Estimates from a network trained on simulations for real and hypothetical materials (not calculations):

## a-SiO2/(Ce,Sm)O_x/a-HfO2 (Ce:Sm = 50:50 in the interlayer)
ML-DFT-r2SCAN results
remark: a learned potential made the glass; this method failed a lab check; the HfO2 is largely crystalline
Vth change: -0.480 V

## GaAs1−xSbx (x = 0.375)/Al0.125Ga0.875As0.1875Sb0.8125 heterojunction, (001) orientation, at the in-plane lattice constant of GaAs
ML-HSE06 with spin–orbit coupling results
remark: this method failed a lab check
band offset VBM(first layer) − VBM(second layer): -0.38 eV